Machine-learning estimates, not calculations

compound	method	remark	result
fluorite-type HgF₂ (100)/cubic CaO (100) junction	ML-estimated r²SCAN+rVV10	-	work per unit area to separate the interface into two free surfaces 1.39 J/m²
orthorhombic TiGe₂ (001)/hexagonal Hf (0001) junction	ML-estimated r²SCAN+rVV10	-	work per unit area to separate the interface into two free surfaces 3.8 J/m²
tetragonal ZrH₂ (101)/hexagonal NbN (101̄2) junction	ML-estimated r²SCAN+rVV10	-	work per unit area to separate the interface into two free surfaces 3.5 J/m²
cubic TiC (100)/cubic SrMg (111) junction	ML-estimated r²SCAN+rVV10	-	work per unit area to separate the interface into two free surfaces 1.57 J/m²
trigonal Ti₂O (101̄0)/orthorhombic SrCaGe (100) junction	ML-estimated r²SCAN+rVV10	this method failed a lab check: work of separation	work per unit area to separate the interface into two free surfaces 1.7 J/m²
CuAu (101) on a ThO₂ (110) substrate	ML-estimated r²SCAN+rVV10	this method failed a lab check: a work of adhesion's change between two substrates	reversible work per unit area to separate the interface into two free surfaces 0.98 J/m²
Al (001) on a Li₃PO₄ (010) substrate	ML-estimated r²SCAN+rVV10	this method failed a lab check: a work of adhesion's change between two substrates	reversible work per unit area to separate the interface into two free surfaces 0.45 J/m²
hexagonal TaB₂ (0001)/hexagonal Ru₇B₃ (112̄0) junction	ML-estimated r²SCAN+rVV10	-	work per unit area to separate the interface into two free surfaces 5.74 J/m²